# Values estimated by a neural network for real and hypothetical materials

ML-r2SCAN run on amorphous phosphorus zinc zirconium oxide (P0.39Zn0.37Zr0.24O1.825) (remark: a learned potential made the glass) finished: DC dielectric constant = 10.5
ML-r2SCAN run on amorphous titanium lanthanum aluminum oxide (Ti0.51La0.31Al0.18O1.755) (remark: a learned potential made the glass) finished: DC dielectric constant = 22.5
ML-r2SCAN run on amorphous germanium gallium zinc oxide (Ge0.39Ga0.38Zn0.23O1.58) (remark: a learned potential made the glass) finished: DC dielectric constant = 10.2
ML-r2SCAN run on a-Te-Sb-Ge-Se (28 at.% Sb, 23 at.% Ge and 12 at.% Se, balance Te) (remark: a learned potential made the glass) finished: DC dielectric constant = 38.0
ML-r2SCAN run on amorphous tantalum silicon oxide (Ta0.75Si0.25O2.375) (remark: a learned potential made the glass) finished: DC dielectric constant = 13.2
ML-r2SCAN run on amorphous Sn77In12Si11 oxide (remark: a learned potential made the glass) finished: DC dielectric constant = 13.7
ML-r2SCAN run on a-(Hf0.74Zr0.17Si0.09)O2 (remark: a learned potential made the glass) finished: DC dielectric constant = 18.3
ML-r2SCAN run on amorphous Ge19Te46Se35 (remark: a learned potential made the glass) finished: DC dielectric constant = 16.9
ML-r2SCAN run on amorphous Ga44Zn30Mg26 oxide (remark: a learned potential made the glass) finished: DC dielectric constant = 11.2
ML-r2SCAN run on a-Ta-Zr-Al-Ba-O (cation ratio Ta:Zr:Al:Ba = 82:7:7:4) (remark: a learned potential made the glass) finished: DC dielectric constant = 17.8
ML-r2SCAN run on amorphous aluminum zirconium lanthanum oxide (Al0.47Zr0.3La0.23O1.65) (remark: a learned potential made the glass) finished: DC dielectric constant = 17.1
ML-r2SCAN run on amorphous Co47Nb38Si15 oxide (remark: a learned potential made the glass) finished: DC dielectric constant = 14.5